Ge₀.₀₃₁₂₅Si₀.₉₆₈₇₅/Ge₀.₅₉₃₇₅Si₀.₄₀₆₂₅ heterojunction grown on Ge(110) by ML-HSE06 + SOC (remark: this method failed a lab check) -> valence band offset Ev(Si₀.₉₆₈₇₅Ge₀.₀₃₁₂₅) − Ev(Si₀.₄₀₆₂₅Ge₀.₅₉₃₇₅) -0.3 eV
In0.9375Ga0.0625As0.75P0.25/AlAs on In0.5625Ga0.4375As(001) by ML-HSE06 + SOC (remark: this method failed a lab check) -> valence band offset Ev(In₀.₉₃₇₅Ga₀.₀₆₂₅As₀.₇₅P₀.₂₅) − Ev(AlAs) 0.4 eV
Hg₀.₂₅Zn₀.₅₆₂₅Cd₀.₁₈₇₅Se₀.₄₃₇₅Te₀.₅₆₂₅/Ga₀.₆₂₅Al₀.₃₇₅Sb heterojunction grown on GaSb(001) by ML-HSE06 + SOC (remark: this method failed a lab check) -> valence band offset Ev(Hg₀.₂₅Zn₀.₅₆₂₅Cd₀.₁₈₇₅Se₀.₄₃₇₅Te₀.₅₆₂₅) − Ev(Al₀.₃₇₅Ga₀.₆₂₅Sb) -0.6 eV
AlAs0.8125Sb0.1875/Si on GaAs0.375P0.625(001) by ML-HSE06 + SOC (remark: this method failed a lab check) -> valence band offset Ev(AlAs₀.₈₁₂₅Sb₀.₁₈₇₅) − Ev(Si) 0.2 eV
Zn0.3125Hg0.6875Te/In0.9375Al0.0625As0.625P0.375 on GaAs(001) by ML-HSE06 + SOC (remark: this method failed a lab check) -> valence band offset Ev(Zn₀.₃₁₂₅Hg₀.₆₈₇₅Te) − Ev(In₀.₉₃₇₅Al₀.₀₆₂₅As₀.₆₂₅P₀.₃₇₅) 0.8 eV
CdTe₀.₃₁₂₅S₀.₆₈₇₅/InP₀.₂₅As₀.₇₅ heterojunction grown on InAs(001) by ML-HSE06 + SOC (remark: this method failed a lab check) -> valence band offset Ev(CdS₀.₆₈₇₅Te₀.₃₁₂₅) − Ev(InAs₀.₇₅P₀.₂₅) -0.5 eV
Ga₀.₈₁₂₅Al₀.₁₈₇₅As/Al₀.₆₈₇₅In₀.₃₁₂₅P heterojunction grown on Zn₀.₀₃Cd₀.₉₇S(001) by ML-HSE06 + SOC (remark: this method failed a lab check) -> valence band offset Ev(Al₀.₁₈₇₅Ga₀.₈₁₂₅As) − Ev(In₀.₃₁₂₅Al₀.₆₈₇₅P) 0.6 eV
InSb₀.₄₃₇₅P₀.₅₆₂₅/Al₀.₁₂₅In₀.₈₇₅As heterojunction grown on InAs₀.₅₆₂₅Sb₀.₄₃₇₅(001) by ML-HSE06 + SOC (remark: this method failed a lab check) -> valence band offset Ev(InP₀.₅₆₂₅Sb₀.₄₃₇₅) − Ev(In₀.₈₇₅Al₀.₁₂₅As) 0.1 eV